Machine-learning estimates, not calculations

ML-r2SCAN+rVV10 run on ScSe (100) on a Cu₂ZnSiTe₄ (001) substrate (remark: this method failed a lab check: work of separation) finished: work of separation = 0.46 J/m²
ML-r2SCAN+rVV10 run on CoGe₂ (110) on a PdTe (101̄0) substrate finished: work of separation = 1.74 J/m²
ML-r2SCAN+rVV10 run on Pm-3m MgPd(110) on P6/mmm BaAg5(11-21) finished: work of separation = 1.79 J/m²
ML-r2SCAN+rVV10 run on MnPd (101) on a Cu₃TaS₄ (110) substrate (remark: this method failed a lab check: work of separation) finished: work of separation = 1.54 J/m²